Machine-learning estimates, not calculations

* monoclinic HfO2, boron on the hafnium site paired with manganese on the hafnium site: surrogate HSE06 binding energy (positive if they attract) (B_Hf(-1) + Mn_Hf(-3) → B_Hf–Mn_Hf(-4)) 0.15 eV
* 4H-SiC (P63mc), Se occupying one C site and a single Na atom replacing C on neighbouring sites: ML-HSE06 binding energy (positive if they attract) (Na_C(-2) + Se_C(+1) → Na_C–Se_C(-1)) 1.61 eV